- Bi3O3N (space group P2_1/m): ML-r²SCAN mean electron effective mass 0.5 electron masses